Machine-learning estimates, not calculations

| compound | functional | remark | work of separation [J/m²] |
|---|---|---|---|
| Pm-3m SrHg(100) on P-6m2 NbN(10-11) | estimated r²SCAN+rVV10 | - | 2.18 |
| cubic V(100) on top of cubic Bi4Ge3O12(100) | estimated r²SCAN+rVV10 | this method failed a lab check: work of separation | 3.07 |
| hexagonal TaGe2(10-10) on top of cubic Au(100) | estimated r²SCAN+rVV10 | - | 2.57 |
| rhombohedral PtTe(0001) on top of cubic NdMg2(111) | estimated r²SCAN+rVV10 | - | 1.94 |